Estimates for ideal, clean interfaces

## ScSi(010) [Cmcm] on As2Te3(001) [C2/m]
ML-predicted r2SCAN+rVV10 results
remark: this method failed a lab check: work of separation
work of separation: 1.71 J/m²

## Fm-3m DyH2(111) on Pm-3n Nb3Sn(111)
ML-predicted r2SCAN+rVV10 results
work of separation: 2.21 J/m²

## Ti(10-10) [P6_3/mmc] on LuIr2(111) [Fd-3m]
ML-predicted r2SCAN+rVV10 results
work of separation: 5.68 J/m²

## Zn(0001) [P6_3/mmc] on TiC(100) [Fm-3m]
ML-predicted r2SCAN+rVV10 results
work of separation: 1.87 J/m²

## Pnnm FeAs2(010) on Cm ScAl3N4(010) [wurtzite (11-20)]
ML-predicted r2SCAN+rVV10 results
work of separation: 1.18 J/m²

## BaPd(010) [Cmcm] on W5Si3(110) [I4/mcm]
ML-predicted r2SCAN+rVV10 results
work of separation: 1.74 J/m²

## WB(001) [I4_1/amd] on ScS(100) [Fm-3m]
ML-predicted r2SCAN+rVV10 results
work of separation: 2.12 J/m²

## LaGaO3(110) [Pnma] on SnNb2O6(100) [C2/c]
ML-predicted r2SCAN+rVV10 results
work of separation: 0.84 J/m²

## Pm-3m HfIr3(100) on P4/mmm NbRu(110)
ML-predicted r2SCAN+rVV10 results
work of separation: 6.73 J/m²

## Nb4N5(100) [I4/m] on Tl(10-11) [P6_3/mmc]
ML-predicted r2SCAN+rVV10 results
work of separation: 1.12 J/m²

## Ti2GaN(0001) [P6_3/mmc] on TiSi(110) [Pnma]
ML-predicted r2SCAN+rVV10 results
work of separation: 3.91 J/m²

## BaCl2(100) [Pnma] on GaN(100) [F-43m]
ML-predicted r2SCAN+rVV10 results
work of separation: 1.6 J/m²

## TiN(001) bonded to LaScO3(010)
ML-predicted r2SCAN+rVV10 results
remark: this method failed a lab check: a work of adhesion's change between two substrates
work of separation: 1.59 J/m²

## Sr(001) on Nb-ended NbB2(0001) (aluminium diboride structure)
ML-predicted r2SCAN+rVV10 results
remark: this method has passed no lab check, and failed one on pairs that react
work of separation: 1.72 J/m²

## NiAl(111) [Pm-3m] on Nd2O2S(0001) [P-3m1]
ML-predicted r2SCAN+rVV10 results
remark: this method failed a lab check: work of separation
work of separation: 2.23 J/m²

## CaZnF4(001) [I4_1/a] on CaO(100) [Fm-3m]
ML-predicted r2SCAN+rVV10 results
work of separation: 0.96 J/m²